Within ML-r2SCAN+rVV10 with HSE06 band edges, Pm-3m TiTc(100) on P6322 BaAl2O4(0001) (remark: this method failed a lab check) is found to have an electron barrier of 1.23 eV.

Fm-3m Pt(110) on F-43m TiPtSn(100), fit 2 was studied in ML-r2SCAN+rVV10 with HSE06 band edges (remark: this method failed a lab check), where its electron barrier equals 0.83 eV.

Within ML-r2SCAN+rVV10 with HSE06 band edges, spinel Co3O4(100) contacted by marcasite-type CuSe2(101) (remark: this method failed a lab check) is found to have an electron barrier of 1.34 eV.

Within ML-r2SCAN+rVV10 with HSE06 band edges, monoclinic PbTi3O7(001) contacted by B2 HoRh(110) (remark: this method failed a lab check; 4f levels left out) is found to have an electron barrier of 0.50 eV.